entry: Ba6Mn3Nb2O2F24 | ML-estimated shear modulus | 25 GPa